Learned estimates of DFT results for known or invented materials.

R-3m MgB9N(0001) on Fm-3m SrSe(100) by ML-r2SCAN+rVV10 with HSE06 band edges → conduction offset (film less substrate) 0.25 eV
film of zinc diphosphide (001) on AlGaN2(010) [wurtzite (10-10)] by ML-r2SCAN+rVV10 with HSE06 band edges → conduction offset (film less substrate) -0.99 eV
film of cadmium diphosphide (100) on molybdenum diselenide (0001) by ML-r2SCAN+rVV10 with HSE06 band edges → conduction offset (film less substrate) 1.13 eV
Pm-3m Mg3NF3(100) on P63/mmc InGaO3(11-20) by ML-r2SCAN+rVV10 with HSE06 band edges → conduction offset (film less substrate) 2.94 eV
film of Ga7Te10(01-12) on BiGaO3(100) by ML-r2SCAN+rVV10 with HSE06 band edges → conduction offset (film less substrate) 0.42 eV
Pnma LaBO3(100) on P-3m1 BaMg2Bi2(0001) by ML-r2SCAN+rVV10 with HSE06 band edges → conduction offset (film less substrate) 1.54 eV
film of strontium bismuth tantalate (100) on antimony trisulfide (100) by ML-r2SCAN+rVV10 with HSE06 band edges → conduction offset (film less substrate) -0.22 eV
film of bismuth tetratitanate (20-1) on gallium phosphide (110) by ML-r2SCAN+rVV10 with HSE06 band edges → conduction offset (film less substrate) -0.84 eV